{"formula": "SrF₂(111) deposited on RbLaS₂(0001)", "xc": "ML-r2SCAN+rVV10", "remark": "this method failed a lab check", "W_sep [J m-2]": 0.17}
{"formula": "Yb(111) deposited on CuGaSe₂(103)", "xc": "ML-r2SCAN+rVV10", "remark": "this method failed a lab check", "W_sep [J m-2]": 2.48}